Predictions of a model fitted to DFT (not simulated directly):

ML-r2SCAN meta-GGA predicts that NiPt3Ge4 in P1 has a bulk modulus of 156 GPa.
ML-r2SCAN+rVV10 with HSE06 band edges gives TiO2(100) [P4_2/mnm] covered by tetragonal PrSF(001) (remark: 4f levels left out) a valence offset (film less substrate) of 1.25 eV.
ML-r2SCAN meta-GGA predicts that Ba4CaLa3O12 in Im-3m has an energy of formation of -2.93 eV per atom.
ML-r2SCAN+rVV10 with HSE06 band edges predicts that cubic CaS(100) covered by monoclinic XeF4(10-2) has a valence offset (film less substrate) of -2.02 eV.
ML-r2SCAN meta-GGA predicts that a Zr3Gd2N(110) slab in P4_132 has a work function of 3.11 eV.
ML-r2SCAN meta-GGA gives Ba5Ca7Mg9Pt3 in Imma a plasma frequency of 2.16 eV.
ML-r2SCAN+rVV10 with HSE06 band edges predicts that Pb on Tl's site in Tl3Al7S12 in P21 (in the growth that favours it most) (remark: further charges may be stable) has a formation energy with Fermi level in mid gap of 0.29 eV.
ML-r2SCAN with HSE06 band edges gives H in an interstitial position (H_i) in SrMoO4 in I4_1/a (remark: further charges may be stable) a transition level above valence band (+1/0) of 3.90 eV.
ML-HSE06 with spin–orbit coupling gives a MgTe0.75Se0.25/Hg0.375Cd0.625Se0.5625Te0.4375 heterostructure grown on MgS0.125Te0.875(001) (remark: this method failed a lab check) a hole barrier from the first layer into the second of -0.58 eV.
ML-r2SCAN meta-GGA predicts that a stack with a mixed oxide of cesium (75%) and boron (25%) between amorphous SiO2 and amorphous HfO2 (remark: a learned potential made the glass; this method failed a lab check; the HfO2 is largely crystalline) has a threshold shift of -1.953 V.
ML-r2SCAN+rVV10 gives the (110) surface of Ti2Ni2GaBi in I-42d a surface energy of 2.01 J/m².
ML-r2SCAN with HSE06's shift gives Ge58S30Sb12 glass (remark: a learned potential made the glass; this method failed a lab check) an estimated Tauc gap of 0.45 eV.
ML-r2SCAN meta-GGA gives a BaPd2In5(103) slab in Immm a work function of 3.78 eV.
an ML model of a dielectric-dependent hybrid with spin–orbit coupling predicts that a LaScO3/KSb0.75Nb0.25O3 heterostructure grown on KNb0.25Sb0.75O3(001) (remark: this method failed a lab check) has a hole barrier from the first layer into the second of 0.55 eV.
ML-r2SCAN+rVV10 gives tetragonal CuGaSe2(101) with a cubic GaP(110) overlayer (remark: this method failed a lab check) a work of separation of 0.76 J/m².
ML-r2SCAN+rVV10 predicts that cubic PbTe(100) with a rhombohedral RbSmSe2(10-11) overlayer (remark: this method failed a lab check) has a work of separation of 0.38 J/m².